Surrogate-model predictions

Crystal; Space group; Case; Method; Result
4H-silicon carbide; P6₃mc, hexagonal; fluorine-zinc pair (F_C–Zn_C); estimated DFT-HSE06; binding energy (F_C⁺¹ + Zn_C⁰ ⇌ (F_C–Zn_C)⁺¹, positive means attraction) 2.93 eV
alpha-aluminum oxide; -; copper-oxygen pair (Cuᵢ–Oᵢ); ML-DFT-HSE06; binding energy (Fermi level at the valence band maximum, positive means attraction) -0.92 eV
wurtzite zinc(II) oxide; P6₃mc, hexagonal; beryllium-yttrium pair (Be_Zn–Y_Zn); surrogate DFT-HSE06; binding energy (Fermi level in the middle of the gap, positive means attraction) 0.2 eV
cubic boron arsenide; -; chlorine-phosphorus pair (Cl_As–P_As); ML-estimated DFT-HSE06; binding energy (neutral defects, positive means attraction) 0.28 eV
zinc-blende indium(III) phosphide; F4̄3m, cubic; yttrium-vacancy pair (Y_In–v_In); surrogate DFT-HSE06; binding energy (Y_In⁰ + v_In⁻² ⇌ (Y_In–v_In)⁻², positive means attraction) 0.18 eV
C; Fd-3m; Re on C's site next to Sc on C's site; ML-DFT-HSE06; binding energy (Re_C⁺¹ + Sc_C⁻¹ ⇌ (Re_C–Sc_C)⁰, positive means attraction) 2.3 eV
rock-salt magnesia; -; chlorine incorporated on the oxygen sublattice neighboring interstitial vanadium; ML-DFT-HSE06; binding energy (Cl_O⁺¹ + vanadiumᵢ⁰ + e⁻ ⇌ (Cl_O–vanadiumᵢ)⁰, positive means attraction) 0.51 eV
monoclinic hafnia; -; rhenium-titanium pair (Re_Hf–Ti_Hf); ML-predicted DFT-HSE06; binding energy (Fermi level in the middle of the gap, positive means attraction) 0.07 eV